Estimates, from a fitted model

Columns: ML-estimated ΔH_f [eV per atom]; ML-estimated shear modulus [gigapascals]
IrIn: -0.20 50
Pd$_{0.8}$Rh$_{0.2}$: 0.03 60
CsO3: -0.68 6.2
CaOsO: -1.66 74
Ni$_{2}$As: -0.29 38
MgH2Br2O: -1.49 13
Dy$_{2}$Zr$_{2}$O$_{7}$: -3.83 90
Na$_{2}$PtBr$_{6}$: -1.02 6.4
Mo0.7Pd1.3: -0.09 90
Ta$_{2}$Mo$_{3}$O$_{14}$: -2.34 26
PClO [I$\bar{4}$2d, #122]: -1.24 6.6
Ga$_{5}$Co$_{2}$: -0.27 67
NaYb$_{6}$Eu$_{3}$GaO$_{14}$: -3.38 58
NiSb$_{2}$Te$_{4}$: -0.16 18
Mo0.16Pt1.84: -0.04 71
Ge$_{0.8}$Sn$_{0.2}$: 0.02 40
CeEuF7: -4.03 27
K$_{3}$PdF$_{6}$: -2.47 15
SAsF$_{5}$ [C2/c, #15]: -1.81 6.5
O$_{3}$SmYb: -3.78 73
As2Cl: -0.31 9
PdMo$_{2}$: -0.03 90
TcH$_{2}$: 0.01 90
Ag$_{2}$S$_{3}$: -0.08 11